Q: What does ML-r2SCAN+rVV10 give for the (11-20) surface of Rb3Cr3Sb7Te7 (R3m)?
A: The work function is 4.25 eV.

Task: estimate the ML-r2SCAN meta-GGA result for P3 Sr2 Ta4(1110) (I4̄m2, #119).
Answer: work function 3.22 eV